Surrogate-model predictions

- wurtzite GaN, As at a Ga site next to a Zn_Ga substitution: surrogate HSE06 binding energy (Fermi level at mid-gap) 1.05 eV